# Estimates from a network trained on simulations (not simulated directly)

At the ML-r2SCAN+U shifted to the HSE06 gap level, ScCr2NbO6 [R3] shows a no(589 nm) of 2.78.
At the ML-r2SCAN+U shifted to the HSE06 gap level, NiHfMnO6 [No. 102] shows a no(589 nm) of 3.33.
According to ML-r2SCAN shifted to the HSE06 gap, AgAsC2F14 [No. 148] has a no(589 nm) of 1.43.
According to ML-r2SCAN shifted to the HSE06 gap, N9O21(PO4) [No. 82] has a no(589 nm) of 1.74.
At the ML-r2SCAN shifted to the HSE06 gap level, FeSn2Se2F2 [No. 115] shows a no(589 nm) of 3.46.
According to ML-r2SCAN+rVV10 shifted to the HSE06 gap, SrMgTeO [No. 188] has a no(589 nm) of 2.35.
According to ML-r2SCAN shifted to the HSE06 gap, FeRuSbO6 [P42nm] has a no(589 nm) of 2.65.
At the ML-r2SCAN shifted to the HSE06 gap level, NaMn(SeO4)2 [No. 186] shows a no(589 nm) of 1.90.
At the ML-r2SCAN+rVV10 shifted to the HSE06 gap level, Na3Li3SnCl8 [No. 166] shows a no(589 nm) of 1.83.
According to ML-r2SCAN+rVV10 shifted to the HSE06 gap, Bi3InSe6 [No. 160] has a no(589 nm) of 5.30.
According to ML-r2SCAN shifted to the HSE06 gap, Cs2LiSmH6 [No. 164] has a no(589 nm) of 1.88.
At the ML-r2SCAN shifted to the HSE06 gap level, KCrS2 [No. 160] shows a no(589 nm) of 2.78.
At the ML-r2SCAN+rVV10 shifted to the HSE06 gap level, Ca8P5Cl [R3m] shows a no(589 nm) of 2.92.
According to ML-r2SCAN+U shifted to the HSE06 gap, Sc2CuFeO6 [No. 146] has a no(589 nm) of 3.50.
According to ML-r2SCAN shifted to the HSE06 gap + spin-orbit coupling, LaTeCl [No. 129] has a no(589 nm) of 3.09.
At the ML-r2SCAN+rVV10 shifted to the HSE06 gap level, KLaMgBr6 [No. 163] shows a no(589 nm) of 1.77.